compound; space group; method; result
AlCs2F12NbRb2; Cm; ML-r²SCAN; effective hole mass 30.7 m_0
BaO10Sc2Si3; P21/m; ML-r²SCAN; effective hole mass 6.4 m_0
TlAs3O8; P-3; ML-r²SCAN; effective hole mass 2.60 m_0
Zn3(VO4)2·4H2O; P-1; ML-r²SCAN; effective hole mass 5.2 m_0
Bi2Cd2O2Se3; C2/m; ML-r²SCAN; effective hole mass 0.56 m_0
lithium titanium oxide (Li2Ti4O9); C2/m; an ML model of a calculation of effective masses (r²SCAN on HSE06's structure, without spin-orbit coupling); average hole effective mass 8.6 m_0
NaLi7I8; I41/amd; ML-r²SCAN; effective hole mass 1.43 m_0
HfO5SiSr; C2/c; ML-r²SCAN; effective hole mass 2.43 m_0